ML-DFT (r2SCAN) predicts that the (110) surface of PrRh3N [Pm-3m] has a work function of 3.76 eV.
ML-hybrid DFT (HSE06) predicts that MgP4S6Cl10 [P-1] has a predicted band gap of 3.42 eV.
ML-DFT (r2SCAN) predicts that a BiAlTe3(10-2) slab [P21/m, no. 11] has an ionization potential of 5.30 eV.
ML-DFT (r2SCAN) predicts that Y4Gd3Se [P-6m2, no. 187] has a resistivity at 300 K of 121 μΩ cm.